Machine-learning estimates, not calculations

| Formula | Theory | Remark | Work of separation [J/m²] |
|---|---|---|---|
| Fm-3m Ir(100) on C2/m Hf2Te(001) | estimated r2SCAN+rVV10 | - | 3.11 |
| Im-3m K(110) deposited on Fm-3m La(111) | estimated r2SCAN+rVV10 | - | 0.58 |
| Pm-3m SrZrO3(100) deposited on P-3m1 SrZn2P2(10-11) | estimated r2SCAN+rVV10 | - | 1.22 |
| Fd-3m LaMg2(111) deposited on Fm-3m ZrO2(111) | estimated r2SCAN+rVV10 | this method failed a lab check: work of separation | 1.34 |
| I4/mcm Co2B(110) deposited on C2/c SrSiO3(10-1) | estimated r2SCAN+rVV10 | this method failed a lab check: work of separation | 0.96 |
| P63/mmc V2AlC(0001) on P-3m1 TiTe2(0001) | estimated r2SCAN+rVV10 | - | 2.11 |
| Im-3m Fe(110) on P63mc ZnS(10-10) [4H polytype] | estimated r2SCAN+rVV10 | this method failed a lab check: work of separation | 1.73 |
| I4/mcm CuAl2(101) on P63/mmc V2AlC(0001) | estimated r2SCAN+rVV10 | - | 4.08 |